# Approximate values from a learned model

Pt4Ge5 (P63/mmc)
functional: ML-DFT-r2SCAN
shear modulus G: 42.1 GPa

Al2Ga (Pnma, No. 62), (111)-oriented surface
functional: ML-DFT-r2SCAN
workfunction: 4.11 eV

non-crystalline LaMgYON (34 at.% La, 8.5 at.% Mg, 2.2 at.% Y, 40.4 at.% O and 14.9 at.% N)
functional: ML-r2SCAN+rVV10
remark: a learned potential made the glass
formation energy relative to the pure elements: -2.84 eV/atom

Ta2GeSi3 (P4/nmm)
functional: ML-DFT-PBEsol
estimated band gap: 0.00 eV

Ti(10-11)/ML GaTe
functional: ML-r2SCAN+rVV10 with HSE06 band edges
remark: this method failed a lab check
n-type SBH: 0.97 eV

CoSn(NbO4)2 (P21/m, No. 11), neutral oxygen monovacancy (VO), in the oxygen-rich limit
functional: ML-r2SCAN+U
formation energy: 4.38 eV

NaSbO3/Sr0.5Pb0.5TiO3 on YGaO3(001)
functional: an ML model of a dielectric-dependent hybrid+SOC
remark: this method failed a lab check
conduction band offset of Sr0.5Pb0.5TiO3 with respect to NaSbO3: 0.98 eV

crystalline W3MoC4/a-HfO2
functional: ML-DFT-r2SCAN
remark: a learned potential made the glass; this method failed a lab check
WF_eff: 4.24 eV

ScNiSi/Si(111) interface
functional: ML-DFT-r2SCAN
interfacial energy: 0.68 J/m^2

a-Co–Hf–W (84 at.% Co, 9 at.% Hf and 7 at.% W)
functional: ML-DFT-r2SCAN
remark: a learned potential made the glass
formation energy relative to the pure elements: 0.08 eV/atom

O3Pd2Sn3 (Cmcm, No. 63)
functional: ML-DFT-r2SCAN
Drude plasma energy ħΩ_p: 3.35 eV

non-crystalline Hf–Sb–Se (23 at.% Hf, 18 at.% Sb and 59 at.% Se)
functional: ML-r2SCAN+rVV10
remark: a learned potential made the glass
elastic modulus: 35.4 GPa

Cu2CdSnSe3S (Cm), Tb on Cu's site, in the growth that favours it most
functional: ML-r2SCAN with HSE06 band edges
remark: further charges may be stable
defect formation energy E^f for a mid-gap Fermi level: 2.05 eV

non-crystalline zirconium lanthanum silicon oxide (La/(Zr+La+Si) = 0.24, Si/(Zr+La+Si) = 0.2)
functional: ML-DFT-r2SCAN
remark: a learned potential made the glass
static dielectric constant: 19.5

MnAlTa2O8 (C2/m, No. 12)
functional: ML-DFT-r2SCAN
me*: 3.3 m0

MgF2(101) covered by Pd(001)
functional: ML-r2SCAN+rVV10
remark: this method failed a lab check
interfacial cleavage energy: 0.63 J/m^2

Pm-3m YPt3(100) on P42/mnm TiO2(100)
functional: ML-r2SCAN+rVV10
remark: this method failed a lab check
work of separation (WoS): 1.51 J/m^2

amorphous Hf22P14Mo9Te55
functional: ML-DFT-r2SCAN
remark: a learned potential made the glass
static dielectric constant: 21.3

ZrSe (P-6m2, No. 187)
functional: ML-DFT-r2SCAN
formation enthalpy: -1.56 eV/atom

Se (Fm-3m), dilute Y solute
functional: ML-DFT-r2SCAN
solution energy relative to the elemental solute: -4.11 eV

VMnTeO6 (P321, No. 150)
functional: ML-r2SCAN+U
estimated band gap: 0.48 eV

Pa2O4Se (R-3m), Se vacancy, in the growth that favours it most
functional: ML-r2SCAN with HSE06 band edges
remark: further charges may be stable
defect formation energy E^f for a mid-gap Fermi level: -0.12 eV

Be3MoN4 (C2/m, No. 12), copper at an interstitial site (Cu_i)
functional: an ML model of the study of a defect (r2SCAN, against HSE06's band edges)
remark: further charges may be stable
defect formation energy for a midgap Fermi level, minimized over the allowed atomic chemical potentials: 1.79 eV

In0.25Ga0.75As0.6875Sb0.3125/Al0.0625Ga0.9375As0.5Sb0.5 interface grown on InAs(110)
functional: ML-HSE06+SOC
remark: this method failed a lab check
valence band offset of In0.25Ga0.75As0.6875Sb0.3125 with respect to Al0.0625Ga0.9375As0.5Sb0.5: -0.04 eV